Gd3Pt2Ga4 (space group C2/m)
functional: ML-r2SCAN meta-GGA
bulk modulus B: 95 GPa

Ba2YCu2AlO7 (space group Ima2)
functional: ML-r2SCAN meta-GGA
bulk modulus B: 114 GPa

MgRhAl4 (space group Pmma)
functional: ML-r2SCAN meta-GGA
bulk modulus B: 97 GPa

La5CaRe3O16 (space group P-1)
functional: ML-r2SCAN meta-GGA
bulk modulus B: 134 GPa

Pd2Au4ZnGa (space group R-3m)
functional: ML-r2SCAN meta-GGA
bulk modulus B: 151 GPa

Ag4HgF6 (space group P4/mnc)
functional: ML-r2SCAN meta-GGA
bulk modulus B: 66 GPa

NaLuSeSO8 (space group C2/m)
functional: ML-r2SCAN meta-GGA
bulk modulus B: 46 GPa

Ge8H11N4LiO8 (space group P-1)
functional: ML-r²SCAN+rVV10
bulk modulus B: 19 GPa